Approximate values from a learned model (not simulated directly).

Hf15SiO32 (space group Im-3m)
functional: ML-HSE06
estimated energy band gap: 4.7 eV

amorphous cobalt-silicon-oxygen-hydrogen (9 at.% Co, 66 at.% Si, 5 at.% O and 20 at.% H, ρ = 2.322 g/cm³)
functional: ML-r²SCAN
remark: a learned potential made the glass
static relative permittivity: 15